Machine-learning estimates, not calculations

ML-estimated HSE06 gives the first-neighbour pair formed by one La atom in place of a host Hf atom and interstitial N in monoclinic HfO2 a charge-neutral pair binding energy of 2.55 eV.
estimated HSE06 gives the Au_C-Re_C complex in 4H-SiC a neutral complex dissociation energy of 2.79 eV.
ML-predicted HSE06 gives the nearest-neighbour pair of a single Sc atom replacing Zr and the Ni_i defect in monoclinic ZrO2 a complex binding energy, Sc_Zr(-1) + Ni_i(0) → Sc_Zr–Ni_i(-1) of 0.31 eV.